Values estimated by a neural network for materials that may not exist (not first-principles results):

## Al₂CO (I4̄2d)
ML-r2SCAN results
mean lattice thermal conductivity with one isotope of each element at 300 K by the Boltzmann equation in r2SCAN: 41 W/(m K)

## Hg₂Cd₂ZnSe₅ (C2), (101̄)-oriented surface
ML-r2SCAN results
ionization potential: 5.8 eV

## Ba₆Ga₅Te₈P₃Au₂ (P2₁/m)
ML-r2SCAN results
mean electron effective mass: 0.4 electron masses

## Sr₃V₂Al₂O₅S₂ (I4/mmm)
ML-HSE06 results
estimated band gap: 1.2 eV

## SrAl2Te2SeS (R3m), (11-20) surface
ML-r2SCAN+rVV10 results
surface energy: 0.5 J/m²

## ScPt₂Al₂ (P2₁/m), (001)-oriented surface
ML-r2SCAN results
surface energy: 1.4 J/m²

## MgZn₂AgAl (I4̄m2)
ML-r2SCAN results
estimated band gap: 0.0 eV

## SrMgPdGa (Amm2), (113) surface
ML-LDA results
surface energy: 0.9 J/m²

## LaPd₄Sc (Cmmm), (010)-oriented surface
ML-r2SCAN results
work function: 3.1 eV

## Ag with Li in solid solution (800 K)
ML-r2SCAN results
free energy of segregation to grain boundaries: -0.1 eV

## NdSc₃Se₆ (P2₁/m)
ML-r2SCAN results
remark: 4f levels left out
estimated band gap: 0.7 eV

## monolayer arsenene/Y(0001) interface
ML-r2SCAN+rVV10 results
unrelaxed work of separation: 4.0 J/m²

## Hf₃Cu₆Ga₅ (Immm)
ML-r2SCAN results
plasma frequency: 3.6 eV

## SrCa2GaO (P4/mmm), (110) surface
ML-r2SCAN+rVV10 results
work function: 2.4 eV

## a-In₀.₁₈Ge₀.₁₂Se₀.₇
ML-r2SCAN+rVV10 results
remark: a learned potential made the glass
Young's modulus: 21 GPa

## Ba₂ZnN₂ (I4/mmm), C substitutional on N (CN), at the chemical potential limit most favorable to the defect
ML-r2SCAN with HSE06 band edges results
remark: further charges may be stable
formation energy with Fermi level in mid gap: 3.3 eV

## Li₆ZrZn₄N₆ (C2/m)
ML-r2SCAN results
hole mass: 0.9 m_e

## LaOF (R-3m), interstitial H, in the growth that favours it most
ML-r2SCAN with HSE06 band edges results
remark: further charges may be stable
formation energy with Fermi level in mid gap: 1.2 eV

## Ho3TlN (Pm-3m), (110) surface
ML-r2SCAN results
work function: 2.8 eV

## Co(0001)/ZnF₂(100)
ML-r2SCAN+rVV10 with HSE06 band edges results
electron barrier: 1.9 eV

## amorphous silicon magnesium lanthanum oxynitride (Mg/(Si+Mg+La) = 0.43, La/(Si+Mg+La) = 0.04, N/(N+O) = 0.12)
an ML model of a learned potential results
density: 2.9 g/cm³

## MgCuP (Pnma), Li substitutional on Mg (LiMg)
ML-HSE06 results
remark: further charges may be stable
transition level above valence band (0/-1): 0.0 eV

## ZnTe (P3221), (10-12) surface, from the bulk band edges
ML-r2SCAN+rVV10 results
ionization potential: 5.2 eV

## amorphous B60Co26Al14 oxide
ML-r2SCAN with HSE06's shift results
remark: a learned potential made the glass; this method failed a lab check
estimated Tauc gap: 4.6 eV

## Mn₃Al₆Ga₄Ni₂O₂₀ (P1)
ML-r2SCAN+U results
hole mass: 13 m_e

## CaMgSi (P21/m)
ML-r2SCAN results
estimated band gap: 0.2 eV

## La₆BO₆N₃ (Cmcm), (010)-oriented surface, from the bulk band edges
ML-HSE06 results
ionization potential: 4.7 eV

## monolayer MoSi₂N₄/PdBi₂ interface
ML-r2SCAN+rVV10 with HSE06 band edges results
remark: this method failed a lab check
electron barrier: 0.2 eV

## WSb₂O₆ (Pmn2₁)
ML-r2SCAN+rVV10 results
mean lattice thermal conductivity with one isotope of each element at 300 K by the Boltzmann equation in r2SCAN: 2.3 W/(m K)

## BaSrI4 (P2/m)
ML-r2SCAN+rVV10 results
mean lattice thermal conductivity with one isotope of each element at 300 K by the Boltzmann equation in r2SCAN: 0.7 W/(m K)

## Ni₂VPb (Pmmn), (101)-oriented surface
ML-PBEsol results
work function: 4.3 eV

## amorphous SiO₂ with a LaSr overlayer
ML-r2SCAN results
remark: a learned potential made the glass; this method failed a lab check
effective work function: 2.9 eV